Machine-learning estimates, not calculations

With surrogate HSE06 hybrid DFT, we obtain for F on O's site next to interstitial C in monoclinic HfO2 (P21/c) a pair binding energy (isolated defects minus complex) for F_O[+1] + C_i[+2] → (F_O–C_i)[+3] of -0.25 eV.